Machine-learning estimates, not calculations

According to ML-HSE06, the Ta_Hf-Ti_Hf complex in monoclinic HfO2 (remark: shallow levels aren't counted) has a ε(-1/-2) referenced to the valence band edge of 5.28 eV.

At the ML-predicted HSE06 level, the Nb-on-Zn substitution immediately neighbouring S on the O sublattice in wurtzite ZnO (remark: shallow levels aren't counted) shows a thermodynamic +3/+2 level above the valence band of 1.46 eV.

At the estimated HSE06 level, the first-neighbour pair formed by the In-on-Hf substitution and the O monovacancy in HfZrO4 (Pc) (an ordered alloy) (remark: shallow levels aren't counted) shows a ε(-2/-3) referenced to the valence band edge of 5.24 eV.

According to surrogate HSE06, interstitial nitrogen paired with a sodium interstitial in 2H-AlN (remark: shallow levels aren't counted) has a transition level for +2/+1 relative to the VBM of 1.29 eV.

At the surrogate HSE06 level, the B_Ge-Mn_i complex in rutile GeO2 (remark: shallow levels aren't counted) shows an energy of the +1/0 transition above the valence band top of 2.9 eV.

At the ML-estimated HSE06 level, a chromium atom at an interstitial site beside a cobalt atom at an interstitial site in α-Al2O3 (remark: shallow levels aren't counted) shows a transition level for +5/+4 relative to the VBM of 1.16 eV.

According to estimated HSE06, the C_La-C_O pair in rhombohedral LaAlO3 (R-3c) (remark: shallow levels aren't counted) has a ε(+1/-1) − E_V of 3.1 eV.

According to ML-predicted HSE06, a complex of As on the O site and a Ca atom occupying a Zn site in InGaZnO4 (P2/m) (an ordered alloy) (remark: shallow levels aren't counted) has a ε(+3/+2) above the valence band maximum of 1.25 eV.

At the surrogate HSE06 level, the Y_La substitutional defect in the first coordination shell of the Nb_La substitutional defect in hexagonal La2O3 (P-3m1) (remark: shallow levels aren't counted) shows a position of the +1/0 level above the VBM of 3.88 eV.

According to surrogate HSE06, interstitial Fe immediately neighbouring an empty Zr lattice site in ZrSiO4 (I41/amd) (remark: shallow levels aren't counted) has a 0/-1 level, VBM-referenced of 2.06 eV.

According to ML-HSE06, interstitial Cu in the first coordination shell of a single Hf atom replacing Zr in monoclinic ZrO2 (remark: shallow levels aren't counted) has an energy of the +2/+1 transition above the valence band top of 2.36 eV.

According to surrogate HSE06, a nearest-neighbor pair of interstitial fluorine and lithium at an indium site in bixbyite In2O3 (remark: shallow levels aren't counted) has a +1/0 level, VBM-referenced of 0.61 eV.